Estimated by a model fitted to DFT

crystal & functional & remark & ideal work of separation [J m-2] \\
\hline
interface between Pt(001) and ilmenite-type ZnTiO₃(0001) & ML-estimated r2SCAN+rVV10 & this method failed a lab check: a work of adhesion's change between two substrates & 1.22 \\
CuTe(001) (Pmmn) grown on SnSe(100) (Pnma) & ML-estimated r2SCAN+rVV10 & this method failed a lab check: work of separation & 0.35 \\
R-3m CsICl2(01-12) on I-42d CuAlSe2(101) & ML-estimated r2SCAN+rVV10 & - & 0.6 \\
LiBr(100) (Fm-3m) grown on AlP(100) (F-43m) & ML-estimated r2SCAN+rVV10 & - & 0.69 \\